As4 Ca1 Mg3 O14 (P2₁/c), at 300 K by ML-r2SCAN+U -> isotope-pure lattice thermal conductivity (LTC) 2.7 W/(m·K)
SrB2N8 (C2/c), temperature: 300 by ML-DFT (r2SCAN) -> average lattice thermal conductivity κ_L at room temperature without isotope scattering (Boltzmann transport equation, r2SCAN) 2.5 W/(m·K)
Dy3 K1 Se5 (Pnma), temperature: 300 by ML-r2SCAN+rVV10 -> average lattice thermal conductivity κ_L at room temperature without isotope scattering (Boltzmann transport equation, r2SCAN) 1.2 W/(m·K)
Bi1 Cu1 Mg14 O16 (Pmmm), at 300 K by ML-DFT (r2SCAN) -> isotope-pure lattice thermal conductivity (LTC) 7 W/(m·K)
Ga1 P2 Rb1 (Cmme) by ML-DFT (r2SCAN) -> average lattice thermal conductivity κ_L at room temperature without isotope scattering (Boltzmann transport equation, r2SCAN) 2.3 W/(m·K)
Ca2 Fe1 O5 Sc1 (Cmc2₁), at 300 K by ML-DFT (r2SCAN) -> isotope-pure lattice thermal conductivity (LTC) 4 W/(m·K)
Co3 Ir2 Na3 O18 Ti4 (P2), temperature: 300 by ML-DFT (r2SCAN) -> average lattice thermal conductivity κ_L at room temperature without isotope scattering (Boltzmann transport equation, r2SCAN) 4 W/(m·K)
Hf2 Mg3 Sc6 Te16 (P3̄m1) by ML-r2SCAN+rVV10 -> average lattice thermal conductivity κ_L at room temperature without isotope scattering (Boltzmann transport equation, r2SCAN) 2.3 W/(m·K)
Ba1 Sr1 Te4 (P4/nbm), at 300 K by ML-r2SCAN+rVV10 -> isotope-pure lattice thermal conductivity (LTC) 1.5 W/(m·K)
Ga3BO6 (Cmc21) by ML-DFT (r2SCAN) -> average lattice thermal conductivity κ_L at room temperature without isotope scattering (Boltzmann transport equation, r2SCAN) 6 W/(m·K)
Pt2 Se6 Ti1 (C2/m), at 300 K by ML-r2SCAN+rVV10 -> isotope-pure lattice thermal conductivity (LTC) 13 W/(m·K)
O5 Se1 Y2 (P3m1), at 300 K by ML-DFT (r2SCAN) -> isotope-pure lattice thermal conductivity (LTC) 3 W/(m·K)